Surrogate-model predictions

Compound; Symmetry; System; Method; Result
monoclinic HfO2; P21/c; complex of a P atom occupying a Hf site and a vacant Hf site; surrogate HSE06; fixed-charge binding energy (q = -3) 2.22 eV
crystalline InGaZnO4, with Ga and Zn ordered in rows; -; complex of Te in place of one O atom and a vacancy on the Zn site; surrogate HSE06; binding energy (positive if they attract) (between neutral defects) 3.85 eV